Estimates, from a fitted model

For each compound: ML-estimated Debye temperature [K]; ML-estimated bulk modulus K [GPa]
AgSr$_2$O: 215 39
YbW$_3$Si$_7$ (R$\bar{3}$c): 477 190
ZrRuIn: 310 140
EuAgGe: 217 62
LaSr$_{0.26}$Ba$_{0.74}$NiO$_4$: 360 120
Rb$_3$ZnSb$_2$I$_2$Br$_9$: 126 13
potassium barium fluoride (KBaF3): 281 40
Na$_3$Ba$_2$SbO$_6$ (C2/m): 363 74
LaGe12Ru4: 362 130
AgP$_5$: 319 48
CsFe$_4$Lu$_2$O$_{14}$Os$_2$: 381 150
SrAl$_{0.91}$Ga$_{0.09}$Ge (P$\bar{6}$m2): 260 50
Mn$_2$GeSe$_6$: 225 42
BaCo$_2$In$_9$: 207 58
Yb$_2$Re$_3$Si$_5$: 306 170
Nd$_{0.48}$Ho$_{0.52}$ (R$\bar{3}$m): 167 38
BaIn2Co: 191 41
Tm$_3$Pd$_4$B$_4$: 305 160
Ca$_2$Y(CuO$_2$)$_4$: 429 120
EuOs$_2$Ge$_2$: 243 110
AuSnS5 (P4/mmm): 192 23
Zn$_{0.66}$Cd$_{0.44}$Cu$_{1.85}$SnTe$_{3.075}$S$_{1.025}$: 217 54
Sc$_4$Mn$_2$In$_2$CuPd: 307 90